Estimates for ideal, clean interfaces

- CoAl(110) on Sr-ended SrMoO3(001) (cubic perovskite structure): ML-estimated r²SCAN+rVV10 (remark: this method has passed no lab check, and failed one on pairs that react) work of separation (WoS) 1.3 J/m^2